Surrogate-model predictions

* TiO2, interstitial Cr atom carrying total charge +4, anatase: ML-r2SCAN diffusion barrier 1.3 eV
* α-quartz SiO2, first-neighbour pair formed by substitutional P on the O site and Na at an interstitial site: surrogate HSE06 (remark: shallow levels aren't counted) position of the +2/+1 level above the VBM 1.65 eV